Surrogate-model predictions for real and hypothetical materials

monoclinic AsLa9N3P2Sb6Y3 (C2/m, No. 12) was studied in ML-HSE06, where its estimated band gap equals 0.0 eV.
Within ML-r2SCAN, the (100) monoclinic Mn3ScSi surface (P21/m, No. 11) is found to have a surface energy of 1.7 J/m².
Within ML-PBEsol, a neutral vacant nitrogen site (VN) in orthorhombic Co2GaNSr (Cmcm, No. 63) (N-rich conditions) is found to have a formation energy of 2.7 eV.
Within ML-r2SCAN with HSE06's shift, amorphous Hf83Ti17 oxide (remark: a learned potential made the glass; this method failed a lab check) is found to have an estimated Tauc gap of 4.3 eV.
tetragonal AgAsIn2Te2 (I-4m2, No. 119) was studied in ML-r2SCAN, where its shear modulus equals 17 GPa.
Within ML-r2SCAN, tetragonal Cl2Na4O (I4/mmm, No. 139) is found to have a hole mass of 5 m_e.
MgH30PtC20O8 (R3m) was studied in ML-HSE06, where its estimated band gap equals 4.4 eV.
Within ML-HSE06, the (001) monoclinic Bi2Ca2O2Se3 surface (C2/m, No. 12) (from the bulk band edges) is found to have an ionization energy of 5.1 eV.